Estimates for ideal, clean interfaces

compound	functional	remark	work of separation W_sep [J/m2]
ZrGe(010)/MoC(10-10) junction	surrogate r2SCAN+rVV10	-	3.4
Y2C3(100)/tetragonal BaTiO3(100) junction	surrogate r2SCAN+rVV10	this method failed a lab check: work of separation	2.4